# Surrogate-model predictions for possibly hypothetical materials

B₈H₁₆SnN₆I₂ [No. 15] by ML-r2SCAN+rVV10 shifted to the HSE06 gap -> estimated onset above band gap 0.087 eV
AmLaH₂I₄ [No. 187] by ML-r2SCAN+rVV10 shifted to the HSE06 gap -> estimated onset above band gap 0.074 eV